# Neural-network predictions for known or invented materials (not first-principles results)

NiMnFe<sub>2</sub>O<sub>6</sub>(11-1) (No. 14) by ML-DFT (r2SCAN) → VBM depth below vacuum 6.12 eV
crystalline WY on amorphous Al2O3 with 4.5 O/nm² between them by ML-DFT (r2SCAN) (remark: a learned potential made the glass; this method failed a lab check) → effective work function of the metal on the dielectric 3.18 eV
Cu3ScMo2Pd6 (Immm) by ML-r2SCAN+rVV10 → shear modulus G 79 GPa
PtSb(10-11) [P6<sub>3</sub>/mmc]/BAs(110) [F-43m] Schottky contact by ML-r2SCAN+rVV10 with HSE06 band edges (remark: this method failed a lab check) → electron injection barrier 1.45 eV
LaLuO<sub>3</sub>/Ca<sub>0.5</sub>Pb<sub>0.5</sub>SnO<sub>3</sub> heterojunction on CaTiO<sub>3</sub>(001) by an ML model of a dielectric-dependent hybrid + spin-orbit coupling (remark: this method failed a lab check) → VBM of LaLuO<sub>3</sub> relative to Ca<sub>0.5</sub>Pb<sub>0.5</sub>SnO<sub>3</sub> -0.24 eV
crystalline TiNbN<sub>2</sub>/amorphous HfO<sub>2</sub>, with 2 O/nm² at the interface by ML-DFT (r2SCAN) (remark: a learned potential made the glass) → unrelaxed work of separation 3.52 J/m^2
GaAs<sub>0.8125</sub>P<sub>0.1875</sub>/In<sub>0.125</sub>Al<sub>0.1875</sub>Ga<sub>0.6875</sub>As heterojunction on InP(110) by ML-HSE06 + spin-orbit coupling (remark: this method failed a lab check) → VBM of GaAs<sub>0.8125</sub>P<sub>0.1875</sub> relative to In<sub>0.125</sub>Al<sub>0.1875</sub>Ga<sub>0.6875</sub>As 0.09 eV
Pd(110) [Fm-3m]/InP(100) [F-43m] Schottky contact by ML-r2SCAN+rVV10 with HSE06 band edges (remark: this method failed a lab check) → electron injection barrier 0.58 eV
AlV/amorphous Al<sub>2</sub>O<sub>3</sub> by ML-DFT (r2SCAN) (remark: a learned potential made the glass) → unrelaxed work of separation 1.49 J/m^2
a-Te<sub>0.72</sub>Se<sub>0.18</sub>Ge<sub>0.1</sub> by ML-r2SCAN+rVV10 (remark: a learned potential made the glass) → formation energy E<sub>f</sub> 0.06 eV/atom
Tl(H<sub>2</sub>)(SH) (No. 26), T = 300 K by ML-DFT (r2SCAN) → k<sub>L</sub> (no isotope scattering) 0.68 W m-1 K-1
CuCo2S4 (Fd-3m) by ML-DFT (r2SCAN) → plasma frequency 2.40 eV